Estimates for ideal, clean interfaces

## Ca(111) on SiO2(100) (rutile structure)
ML-predicted r2SCAN+rVV10 results
remark: this method failed a lab check: a work of adhesion's change between two substrates
W_sep: 1.02 J m⁻²

## tantalum nitride (10-10) (P-6m2)/orthorhombic barium titanate (100) junction
ML-predicted r2SCAN+rVV10 results
remark: this method failed a lab check: work of separation
W_sep: 2.01 J m⁻²

## cubic Ba3SnO(110)/cubic Nb3Au(110) junction
ML-predicted r2SCAN+rVV10 results
W_sep: 1.78 J m⁻²

## Pnnm CuSe2(101) on P4/mmm CoPt(101)
ML-predicted r2SCAN+rVV10 results
W_sep: 2.11 J m⁻²

## hexagonal molybdenum ditelluride (0001)/cubic LuNiSb(110) junction
ML-predicted r2SCAN+rVV10 results
W_sep: 0.79 J m⁻²

## cubic boron nitride (111)B/rhombohedral RbLaS2(0001) junction
ML-predicted r2SCAN+rVV10 results
W_sep: 0.27 J m⁻²

## rhombohedral boron(10-11)/rhombohedral indium fluoride (0001) junction
ML-predicted r2SCAN+rVV10 results
W_sep: 2.04 J m⁻²

## Pm-3m MgPd(110) on Im-3m Nb(100)
ML-predicted r2SCAN+rVV10 results
W_sep: 2.92 J m⁻²

## hexagonal terbium(10-10)/cubic ZrRu(100) junction
ML-predicted r2SCAN+rVV10 results
W_sep: 3.99 J m⁻²

## hexagonal tantalum diboride (0001)/cubic potassium(100) junction
ML-predicted r2SCAN+rVV10 results
W_sep: 1.46 J m⁻²

## Fm-3m Cs2SnCl6(111) on P-6m2 GaSe(0001)
ML-predicted r2SCAN+rVV10 results
W_sep: 0.24 J m⁻²

## monoclinic Nb2Se(100)/trigonal Co2AlSi2(11-20) junction
ML-predicted r2SCAN+rVV10 results
W_sep: 2.42 J m⁻²

## Fd-3m Bi2Ir2O7(100) on I4/mmm MoSi2(001)
ML-predicted r2SCAN+rVV10 results
W_sep: 2.58 J m⁻²

## cubic vanadium dihydride (110)/rhombohedral Sb2Te2Se(0001) junction
ML-predicted r2SCAN+rVV10 results
remark: this method failed a lab check: work of separation
W_sep: 0.72 J m⁻²

## tungsten(100) (Im-3m)/orthorhombic niobium monoboride (001) junction
ML-predicted r2SCAN+rVV10 results
W_sep: 5.86 J m⁻²

## orthorhombic tungsten ditelluride (001)/orthorhombic copper germanium telluride (101) junction
ML-predicted r2SCAN+rVV10 results
W_sep: 0.44 J m⁻²